Machine-learning estimates, not calculations

A sodium–sodium defect pair (Naᵢ–Na_Ge) in rutile germanium dioxide in P4₂/mnm, tetragonal was studied in ML-predicted hybrid DFT (HSE06), where its binding energy of the complex (Na_Ge (q = -2) + Naᵢ (q = +1) → (Na_Ge-Naᵢ) (q = -1), energy cost of separating the pair) equals 1.43 eV.
Within surrogate hybrid DFT (HSE06), Bi on Ge's site next to O on Ge's site in diamond-cubic Ge in Fd-3m is found to have a binding energy of the complex (Fermi level at the conduction band minimum, energy cost of separating the pair) of 1.61 eV.